Estimates, from a fitted model

For each compound: ML-estimated band gap [eV]; ML-estimated atomic volume [Å³]
SiSn$_{0.97}$Ge$_{0.03}$ = 0.8 26
AlPO$_{3}$ = 6.5 12.4
SnS$_{1.8}$Se$_{0.2}$ = 1.9 23
KYSe2 = 3.3 29
CaAlBiO4 = 3.5 14.2
BaS$_{2}$O$_{7}$ = 7.9 15.0
KCo$_{2}$Br$_{3}$ = 2.0 27
K$_{0.01}$Na$_{0.99}$Cl = 8.4 23
Tl$_{2}$LiCoCl$_{6}$ (space group Fm$\bar{3}$m) = 3.0 24
SrGeS3 = 3.0 25
AgInSiS$_{4}$ = 2.9 23
LiTbTe$_{2}$ = 1.7 29
AlAg$_{5}$Se$_{4}$ = 1.3 22
NaS$_{3}$Ta = 1.3 21
Dy$_{2}$TeCl$_{6}$ = 3.0 28
lead terbium palladium oxide (PbTb₂PdO₅) = 1.9 14.0
Cs$_{2}$ZnSe$_{2}$ = 3.5 36
Pr₃WBr₃O₆ = 3.3 16.9
Ba$_{13}$Tl$_{8}$Cu$_{4}$Pt$_{4}$O$_{37}$ = 1.4 15.3
Zn2Na0.6Rb0.4Cu3S5 = 1.4 18.8
MgTi$_{2}$(AsO$_{5}$)$_{2}$ (space group P2$_{1}$/c) = 3.2 12.0
Cs$_{9}$Cr$_{6}$HgI$_{29}$ = 1.2 41
Y$_{2}$Se$_{2}$S = 2.4 26
Si$_{3}$SbGaTe$_{6}$ = 1.0 31
BaLi2Ge0.33Si0.67S4 = 3.9 22
Sr$_{2}$LiEuZn$_{4}$As$_{5}$ = 0.8 23
PdSiB$_{6}$ = 1.7 9.4
NaTeGaO$_{5}$ = 3.8 12.0
Cs$_{2}$Ba$_{3}$(As$_{2}$O$_{7}$)$_{2}$ = 4.7 18.6
AgCoS$_{1.95}$O$_{0.05}$ = 1.0 17.3
Cs3.6Rb0.4CuSb2Cl12 = 1.2 31
CsTa₃(TeO₆)₂ = 3.9 15.5